Task: estimate the ML-r2SCAN+rVV10 with HSE06 band edges result for Te on Bi's site in Ba2CaBi2 (Cmc21) (remark: further charges may be stable).
Answer: (+/0) donor level above the valence band 1.35 eV

Q: What does ML-r²SCAN give for the Sc-Pt-Ga compound Sc2Pt5Ga (Cmmm, No. 65)?
A: The shear modulus is 76 GPa.

Task: estimate the ML-r²SCAN result for barium strontium gallium germanide (BaSrGaGe) (Amm2, No. 38).
Answer: predicted energy gap 0.00 eV

Q: What does ML-r2SCAN with HSE06 band edges give for a substitutional C impurity at the O site in beryllium oxide (BeO) (P42/mnm, No. 136) (remark: further charges may be stable)?
A: The (0/-) acceptor level above the valence band is 4.37 eV.

Q: What does ML-r²SCAN give for a dilute Cu solute in Ru (P63/mmc)?
A: The heat of solution ΔH_sol from the pure element is 0.90 eV.

Q: What does ML-HSE06 + spin-orbit coupling give for In0.875Ga0.125As/AlAs0.375Sb0.625 on InP(001) (remark: this method failed a lab check)?
A: The VBO (In0.875Ga0.125As relative to AlAs0.375Sb0.625) is -0.03 eV.

Task: estimate the ML-r2SCAN+rVV10 result for non-crystalline Ta–Zr–Zn–O (25.6 at.% Ta, 2.7 at.% Zr, 1.2 at.% Zn and 70.5 at.% O) (remark: a learned potential made the glass).
Answer: energy of formation -3.05 eV atom⁻¹

Task: estimate the ML-r2SCAN with HSE06 band edges result for GaN(0001) contacted by V (remark: this method failed a lab check).
Answer: n-type barrier height 0.45 eV

Task: estimate the ML-r2SCAN+U result for the (110) surface of AgNi(GeO3)2 (C2/c) (from the bulk band edges).
Answer: ionization potential (IP) 6.78 eV

Q: What does ML-r2SCAN with hybrid band edges give for amorphous B2O3 on In2AsP (remark: a learned potential made the glass; this method failed a lab check)?
A: The electron tunneling barrier is 5.11 eV.

Task: estimate the ML-r²SCAN result for the (10-10) surface plane of lanthanum antimonide (LaSb) (P63/mmc, No. 194).
Answer: ΔE_S* (r2SCAN) -1.77 eV

Task: estimate the ML-r2SCAN+rVV10 result for non-crystalline Ti–Si–B–O (23.9 at.% Ti, 7.7 at.% Si, 2 at.% B and 66.3 at.% O) (remark: a learned potential made the glass).
Answer: energy of formation -3.15 eV atom⁻¹